These calculated values have been blurred a little, so none is exact

approximate HSE06 predicts that a Nb atom occupying a Hf site paired with Si at a Hf site in monoclinic HfO2 (space group P21/c) (remark: some electrons of Si_Hf(-2) may be the host's own) has a defect-pair binding energy for Nb_Hf(-1) + Si_Hf(-2) → Nb_Hf–Si_Hf(-3) of -0.28 eV.
approximate HSE06 predicts that a vacancy on the O sublattice and the Ga-on-Hf substitution side by side in HfZrO4 (space group Pc) (an ordered alloy) has a ε(-1/-2) − E_V of 4.83 eV.
approximate HSE06 predicts that an extra H atom between lattice sites next to Sc on the Si sublattice in 4H-SiC (remark: at or just beyond a band edge in HSE06) has a (+1/0) level measured from the valence band maximum of -0.09 eV.
approximate HSE06 predicts that a nearest-neighbor pair of substitutional scandium on the gallium sublattice and sulfur substituting for nitrogen in wurtzite GaN has a pair binding energy at total charge +1 of 0.15 eV.